Surrogate-model predictions for possibly hypothetical materials (not first-principles results).

Calculations on PdPtSb2 (P-3m1) with ML-r2SCAN yield a shear modulus of elasticity of 34.5 GPa.
With ML-r2SCAN+rVV10, we obtain for Bi$_6$GeP$_2$S$_3$ (#12) a shear modulus of elasticity of 18.9 GPa.
With ML-r2SCAN, we obtain for intermetallic Sc$_2$Mg$_2$Hf (#166) a shear modulus of elasticity of 31.0 GPa.
With ML-r2SCAN+rVV10, we obtain for Y3Zr6Nb6As4Rh7 (I-4) a shear modulus of elasticity of 62 GPa.
Calculations on GaSc$_3$S$_3$O$_3$ (#148) with ML-r2SCAN yield a shear modulus of elasticity of 55 GPa.
Calculations on CdBi$_2$MnO$_6$ (cadmium bismuth manganese oxide) (#146) with ML-r2SCAN+U yield a shear modulus of elasticity of 33.9 GPa.
Calculations on K$_3$MgNi$_2$H$_{12}$ (potassium magnesium nickel hydride) (#6) with ML-r2SCAN yield a shear modulus of elasticity of 14.1 GPa.
Calculations on intermetallic Zr$_4$MnRh$_3$ (#229) with ML-r2SCAN yield a shear modulus of elasticity of 41.6 GPa.
Calculations on Sr$_3$Mo$_2$N$_6$ (strontium molybdenum nitride) (#44) with ML-r2SCAN yield a shear modulus of elasticity of 38.9 GPa.
With ML-r2SCAN, we obtain for Zr$_4$O (zirconium oxide) (#64) a shear modulus of elasticity of 61 GPa.
Calculations on AgMgCaSr$_4$Ba (#63) with ML-r2SCAN yield a shear modulus of elasticity of 8.6 GPa.
Calculations on SnBaSb$_2$S$_6$ (#194) with ML-r2SCAN yield a shear modulus of elasticity of 14.3 GPa.
With ML-r2SCAN, we obtain for ScNdO$_3$ (scandium neodymium oxide) (#148) a shear modulus of elasticity of 63 GPa.
Calculations on intermetallic YNi$_2$Zn$_3$ (#139) with ML-r2SCAN yield a shear modulus of elasticity of 45.2 GPa.
With ML-r2SCAN+rVV10, we obtain for Sr$_3$SiSe (#62) a shear modulus of elasticity of 21.4 GPa.
With ML-r2SCAN, we obtain for Ti4FeZn2 (I4/mcm) a shear modulus of elasticity of 47.7 GPa.
With ML-r2SCAN+U+rVV10, we obtain for SrTiF$_6$ (strontium titanium fluoride) (#225) a shear modulus of elasticity of 17.7 GPa.
Calculations on HgCuAgSiSe$_4$ (#82) with ML-r2SCAN+rVV10 yield a shear modulus of elasticity of 18.4 GPa.
Calculations on LuTaO$_4$ (lutetium tantalum oxide) (#13) with ML-r2SCAN yield a shear modulus of elasticity of 72 GPa.
Calculations on intermetallic Zr$_{12}$Zn$_3$Ti (#187) with ML-r2SCAN yield a shear modulus of elasticity of 40.8 GPa.
With ML-r2SCAN, we obtain for Mg11Ge5 (I422) a shear modulus of elasticity of 32.4 GPa.
With ML-r2SCAN, we obtain for HfNb$_3$TaN$_5$ (hafnium niobium tantalum nitride) (#189) a shear modulus of elasticity of 196 GPa.
With ML-r2SCAN, we obtain for intermetallic Ag$_3$Pt (#61) a shear modulus of elasticity of 38.7 GPa.
With ML-r2SCAN, we obtain for TiAlZn2Au (P-1) a shear modulus of elasticity of 51 GPa.
Calculations on intermetallic MgSc$_3$Pt$_{18}$Au$_2$ (#123) with ML-r2SCAN yield a shear modulus of elasticity of 78 GPa.
With ML-r2SCAN, we obtain for PbHf$_{15}$O$_{32}$ (lead hafnium oxide) (#229) a shear modulus of elasticity of 107 GPa.
Calculations on Co$_4$Mg$_8$Na$_3$RbO$_{16}$ (#65) with ML-r2SCAN+U+rVV10 yield a shear modulus of elasticity of 97 GPa.
With ML-r2SCAN+U, we obtain for MnPtCr$_2$O$_8$ (manganese platinum chromium oxide) (#65) a shear modulus of elasticity of 109 GPa.
With ML-r2SCAN+U, we obtain for CoVO$_4$ (cobalt vanadium oxide) (#63) a shear modulus of elasticity of 76 GPa.
Calculations on AlAcGeTe (#164) with ML-r2SCAN+rVV10 yield a shear modulus of elasticity of 16.6 GPa.
With ML-r2SCAN+rVV10, we obtain for C11H10Br2CuIN2S2 (P-1) a shear modulus of elasticity of 5.5 GPa.
With ML-r2SCAN, we obtain for intermetallic Ba$_3$Sr$_6$Ir (#63) a shear modulus of elasticity of 6.8 GPa.